Surrogate-model predictions

estimated r2SCAN+rVV10 run on rhombohedral BaTiO₃(112̄0)/tetragonal Ba₂CaWO₆(112) interface finished: ideal work of separation = 2.5 J/m2
estimated r2SCAN+rVV10 run on CsCl-type TlCl(110)/cubic La₂Hf₂O₇(110) interface finished: ideal work of separation = 0.6 J/m2
estimated r2SCAN+rVV10 run on Fm-3m Pt(110) on I4/mmm ZrAl3(001) finished: ideal work of separation = 5.7 J/m2
estimated r2SCAN+rVV10 run on Pm-3m YZn(111) on C2/m In2Ge2O7(010) (remark: this method failed a lab check: work of separation) finished: ideal work of separation = 3.1 J/m2
estimated r2SCAN+rVV10 run on P63/mmc Cd(10-10) on P63/m Nb3Te4(10-10) finished: ideal work of separation = 1 J/m2
estimated r2SCAN+rVV10 run on cubic PtAl(100)/cubic C(100) interface (remark: this method failed a lab check: work of separation) finished: ideal work of separation = 3.3 J/m2
estimated r2SCAN+rVV10 run on orthorhombic Cu₃Ge(001)/orthorhombic Y₃Ge₅(010) interface finished: ideal work of separation = 1.9 J/m2
estimated r2SCAN+rVV10 run on trigonal HfTe₂(0001)/tetragonal Nb₂₁S₈(110) interface finished: ideal work of separation = 1.6 J/m2
estimated r2SCAN+rVV10 run on monoclinic Nb₂Se(100)/α-Cr₂O₃(011̄2) interface (remark: this method failed a lab check: work of separation) finished: ideal work of separation = 1.7 J/m2
estimated r2SCAN+rVV10 run on cubic TmMg(110)/fcc Cu(110) interface finished: ideal work of separation = 3 J/m2
estimated r2SCAN+rVV10 run on Pb(001) on ReO3(110) (rhenium trioxide structure) (remark: this method has passed no lab check, and failed one on pairs that react) finished: ideal work of separation = 0.5 J/m2
estimated r2SCAN+rVV10 run on Fm-3m PtIn2(110) on P63/mmc GaSe(0001) (remark: this method failed a lab check: work of separation) finished: ideal work of separation = 0.4 J/m2
estimated r2SCAN+rVV10 run on hexagonal Zn(101̄0)/orthorhombic YSi(010) interface finished: ideal work of separation = 1.9 J/m2
estimated r2SCAN+rVV10 run on orthorhombic Co₂Si(100)/cubic LuPd(110) interface finished: ideal work of separation = 3.8 J/m2
estimated r2SCAN+rVV10 run on α-Al(111)/CrB-type TaB(010) interface finished: ideal work of separation = 4 J/m2
estimated r2SCAN+rVV10 run on orthorhombic ScGe₂(010)/trigonal Ni₂In₃(101̄0) interface finished: ideal work of separation = 2.4 J/m2
estimated r2SCAN+rVV10 run on cubic TaC(100)/hexagonal BeO(101̄0) interface (remark: this method failed a lab check: work of separation) finished: ideal work of separation = 0.8 J/m2
estimated r2SCAN+rVV10 run on tetragonal Nb₅Si₃(110)/orthorhombic CrB(010) interface finished: ideal work of separation = 4.4 J/m2
estimated r2SCAN+rVV10 run on cubic BaSnO₃(100)/cubic LaP(100) interface finished: ideal work of separation = 2.8 J/m2
estimated r2SCAN+rVV10 run on P-3m1 Ni2In3(0001) on Pmmn Cu3Ge(100) finished: ideal work of separation = 2 J/m2
estimated r2SCAN+rVV10 run on tetragonal HfH₂(101)/fcc Pt(110) interface finished: ideal work of separation = 4.6 J/m2
estimated r2SCAN+rVV10 run on I4/m Nb5Se4(110) on Pm-3m LuPd(100) finished: ideal work of separation = 2.3 J/m2
estimated r2SCAN+rVV10 run on Fm-3m LiBr(110) on Pnma AlO2H(100) finished: ideal work of separation = 0.2 J/m2
estimated r2SCAN+rVV10 run on tetragonal Si₃Ge(110) [diamond structure (100)]/tetragonal BaMoO₄(112) interface finished: ideal work of separation = 0.9 J/m2